Surrogate-model predictions

Calculations on a Zr dopant on a C site complexed with a Te dopant on a C site in 4H-silicon carbide with ML-predicted hybrid DFT (HSE06) yield a binding energy (energy cost of separating the pair) for EF at the VBM of -0.79 eV.
Calculations on an O-site vacancy complexed with a Mn dopant on a Ga site in monoclinic gallium oxide with surrogate hybrid DFT (HSE06) (remark: shallow levels aren't counted) yield a transition level (-1/+1) above Ev of 3.24 eV.
Calculations on an Y dopant on a Zr site complexed with an In dopant on a Zr site in baddeleyite (zirconia) with ML-predicted hybrid DFT (HSE06) yield a binding energy (energy cost of separating the pair) for neutral defects of 1.16 eV.
Calculations on an interstitial Be atom complexed with a Si-site vacancy in beta-silicon nitride with estimated hybrid DFT (HSE06) yield a binding energy (energy cost of separating the pair) for V_Si′′′ + Be_i^× -> (V_Si–Be_i)′′′ of 4.7 eV.
With ML-predicted hybrid DFT (HSE06), we obtain for diffusion of Hf-site As via Hf vacancies in polar orthorhombic hafnium oxide in Pca2_1 (triply negative) a migration barrier of 3.11 eV.
Calculations on interstitial B (B_i) diffusion in bulk 2H-tungsten diselenide in P6_3/mmc (singly positive) with ML-predicted DFT (r2SCAN) yield a migration barrier of 1.19 eV.
Calculations on a Hf dopant on a Zn site complexed with a Fe dopant on a Zn site in wurtzite zinc oxide in P6_3mc with ML-hybrid DFT (HSE06) yield a binding energy (energy cost of separating the pair) for neutral defects of 0.2 eV.
With ML-hybrid DFT (HSE06), we obtain for a Sn dopant on an Al site complexed with a Ga dopant on a N site in wurtzite aluminum nitride in P6_3mc a binding energy (energy cost of separating the pair) for Ga_N′ + Sn_Al^• -> (Ga_N–Sn_Al)^× of 1.54 eV.
Calculations on Ga on N's site next to interstitial Be in wurtzite GaN in P63mc with ML-estimated hybrid DFT (HSE06) (remark: shallow levels aren't counted) yield a double donor level (+1/+2) above Ev of 1.37 eV.
With surrogate hybrid DFT (HSE06), we obtain for substitutional Se complexed with substitutional Pd in silicon-I a binding energy (energy cost of separating the pair) for neutral defects of 1.53 eV.
Calculations on interstitial vanadium diffusion in rutile germanium dioxide in P4_2/mnm (triply positive) with surrogate DFT (r2SCAN) yield a migration barrier of 1.17 eV.
With surrogate hybrid DFT (HSE06), we obtain for a P dopant on an Al site complexed with a Hf dopant on an Al site in alpha-alumina in R-3c a binding energy (energy cost of separating the pair) for Hf_Al^• + P_Al′′ -> (Hf_Al–P_Al)′ of 2.31 eV.
With ML-estimated DFT (r2SCAN), we obtain for Cl migration by the interstitial mechanism in MgO in Fm-3m (rock-salt, charge +1) a migration barrier of 1.39 eV.
Calculations on an interstitial vanadium atom complexed with a Ca dopant on a Ti site in rutile titanium dioxide with ML-predicted hybrid DFT (HSE06) (remark: shallow levels aren't counted) yield a donor level (0/+1) above Ev of 2.05 eV.
With ML-hybrid DFT (HSE06), we obtain for an interstitial Be atom complexed with a Hf dopant on an Y site in cubic yttrium oxide (remark: shallow levels aren't counted) an acceptor ionization energy (-1/0) of 5.43 eV.
With estimated hybrid DFT (HSE06), we obtain for an interstitial Cr atom complexed with substitutional As in diamond (carbon) (remark: shallow levels aren't counted) an acceptor level (-1/0) below Ec of 0.65 eV.
With ML-predicted hybrid DFT (HSE06), we obtain for a S dopant on a Ge site complexed with a Ga dopant on a Si site in zinc-blende Si0.5Ge0.5 in F-43m (modeled as an ordered alloy) (remark: shallow levels aren't counted) a donor level (0/+1) above Ev of 0.98 eV.
Calculations on an Y dopant on a La site complexed with a C dopant on an Al site in rhombohedral perovskite lanthanum aluminate with ML-hybrid DFT (HSE06) (remark: shallow levels aren't counted) yield a transition level (-1/+1) above Ev of 4.67 eV.
With surrogate hybrid DFT (HSE06), we obtain for P on B's site next to W on B's site in cubic BAs in F-43m (remark: shallow levels aren't counted) a double donor level (+1/+2) below Ec of 1.04 eV.
Calculations on a Sn dopant on a Si site complexed with a C dopant on an O site in orthorhombic Si2N2O (disilicon dinitride oxide) in Cmc2_1 with ML-estimated hybrid DFT (HSE06) yield a binding energy (energy cost of separating the pair) for EF at the VBM of 1.2 eV.
Calculations on a P dopant on an O site complexed with an In dopant on a La site in A-lanthanum oxide with surrogate hybrid DFT (HSE06) (remark: shallow levels aren't counted) yield a transition level (+3/+5) below Ec of 3.15 eV.
Calculations on a Hf dopant on a Mo site complexed with a Ca dopant on a Mo site in 2H-molybdenum disulfide in P6_3/mmc with ML-hybrid DFT (HSE06) yield a binding energy (energy cost of separating the pair) for Ca_Mo^× + Hf_Mo′ -> (Ca_Mo–Hf_Mo)′ of 0.86 eV.